Surrogate-model predictions for materials that may not exist (not calculations)

When monoclinic C15H10F3NO2 (space group P2_1, #4) is calculated with ML-r2SCAN+rVV10, the hole effective mass is 10.2 mₑ.
We ran ML-r2SCAN+U on SnSb2O6 (space group I41md) (remark: without LO-TO splitting) and found that its maximum zone-center phonon frequency (no LO-TO splitting) is 743 cm⁻¹.